Estimates for ideal, clean interfaces

formula & functional & remark & result \\
\hline
MgPd(100)/CuAl$_2$(101) stack & ML-predicted r2SCAN+rVV10 & - & interface separation energy 3.54 J m-2 \\
CaGa$_2$As$_2$(10$\bar{1}$4)/AgScSe$_2$(10$\bar{1}$2) stack & ML-predicted r2SCAN+rVV10 & - & interface separation energy 1.12 J m-2 \\
MnAl(001)/Ti$_3$AlC(111) stack & ML-predicted r2SCAN+rVV10 & - & interface separation energy 4.1 J m-2 \\
Mo$_3$Si(100)/Nb$_5$Ge$_3$(110) stack & ML-predicted r2SCAN+rVV10 & - & interface separation energy 4.61 J m-2 \\
LaSeF(10$\bar{1}$2)/PbS(100) stack & ML-predicted r2SCAN+rVV10 & - & interface separation energy 0.79 J m-2 \\
ZrSi$_2$(001)/BaMg$_2$P$_2$(0001) stack & ML-predicted r2SCAN+rVV10 & this method failed a lab check: work of separation & interface separation energy 1.02 J m-2 \\
Hf$_5$Si$_3$(0001)/CrGeTe$_3$(0001) stack & ML-predicted r2SCAN+rVV10 & this method failed a lab check: work of separation & interface separation energy 1.69 J m-2 \\
PbClF(001)/LaInO$_3$(001) stack & ML-predicted r2SCAN+rVV10 & - & interface separation energy 0.64 J m-2 \\
Be(0001)/LuRh$_2$(111) stack & ML-predicted r2SCAN+rVV10 & - & interface separation energy 4.36 J m-2 \\
P4/mmm MnIr(110) on Pnma Ni2Si(100) & ML-predicted r2SCAN+rVV10 & - & interface separation energy 4.54 J m-2 \\
TiN(001)/CaF$_2$(111) & ML-predicted r2SCAN+rVV10 & this method failed a lab check: a work of adhesion's change between two substrates & work of interfacial separation per unit area 0.62 J m-2 \\
I4/mcm Mo5Si3(100) on P6222 TaGe2(10-10) & ML-predicted r2SCAN+rVV10 & - & interface separation energy 4 J m-2 \\
La(111)/ZnTiO$_3$(0001) & ML-predicted r2SCAN+rVV10 & this method failed a lab check: a work of adhesion's change between two substrates & work of interfacial separation per unit area 2.21 J m-2 \\
Ru(10$\bar{1}$0)/NiGe(001) stack & ML-predicted r2SCAN+rVV10 & - & interface separation energy 3.71 J m-2 \\
VIr$_3$(110)/YCuO$_2$(10$\bar{1}$0) stack & ML-predicted r2SCAN+rVV10 & this method failed a lab check: work of separation & interface separation energy 2.17 J m-2 \\
Rh(100)/ZnIn$_2$Te$_4$(001) stack & ML-predicted r2SCAN+rVV10 & this method failed a lab check: work of separation & interface separation energy 2.67 J m-2 \\